Compound, Symmetry, System, Functional, Migration barrier [eV]
GdLuO3, C2/m, "Gd migration by the vacancy mechanism, charge: 3, path: the easiest", ML-HSE06 on a learned potential's paths, 2.82
cubic Ga₂MgO₄, Fd3̄m, "Mg hopping between interstitial positions, ion charge: 2, path: the easiest", ML-HSE06 on a learned potential's paths, 0.51
orthorhombic H₁₂La₄Mg₃O₃, Cmc2₁, "Mg hopping between interstitial positions, ion charge: 2, path: the easiest", ML-r2SCAN on a learned potential's paths, 0.92
tetragonal La₂NbO₄, P4/n, "V_O migration, ion charge: -2, path: the easiest", ML-HSE06 on a learned potential's paths, 0.94
monoclinic ordered In₀.₂₅Al₀.₇₅N, Cm, "V_In migration, ion charge: 3, path: the easiest", ML-r2SCAN on a learned potential's paths, 1.23
hexagonal MgSe, P6₃mc, "Se hopping between interstitial positions, path: the easiest", ML-r2SCAN+rVV10 on a learned potential's paths, 0.43
monoclinic Al₂Ho₂Na₂O₁₀Te, P2₁/c, "Na hopping between interstitial positions, ion charge: 1, path: the easiest", ML-r2SCAN on a learned potential's paths, 0.24
rhombohedral Ga₃N₁₃P₆, R3m, "V_Ga migration, ion charge: 3, path: the easiest", ML-r2SCAN on a learned potential's paths, 1.98
Lu16Zr15SnO56, Cm, "O migration by the vacancy mechanism, charge: -2, path: the easiest", ML-r2SCAN+U on a learned potential's paths, 0.84
orthorhombic O₃ScY, Pnma, "V_O migration, ion charge: -2, path: the easiest", ML-r2SCAN on a learned potential's paths, 0.53
hexagonal CaCsO₉P₃, P6̄c2, "V_Cs migration, ion charge: 1, path: the easiest", ML-r2SCAN on a learned potential's paths, 0.92
tetragonal AgAl₃Sb₂Te₂, P4̄m2, "Ag hopping between interstitial positions, ion charge: 1, path: the easiest", ML-HSE06 on a learned potential's paths, 0.16
tetragonal FeGeO₄Zn, P4₁22, "V_O migration, ion charge: -2, path: the easiest", ML-HSE06 on a learned potential's paths, 0.97
hexagonal Ga₇Sn, P6̄m2, "Ga hopping between interstitial positions, path: the easiest", ML-r2SCAN on a learned potential's paths, 0.07
monoclinic Ba₂Li₂S₁₀TaV₃, Cc, "Vac_Ba migration, ion charge: 2, path: the easiest", ML-r2SCAN+rVV10 on a learned potential's paths, 1.15
MgPdAs, P63/mmc, "As migration by the interstitial mechanism, path: the easiest", ML-r2SCAN on a learned potential's paths, 0.33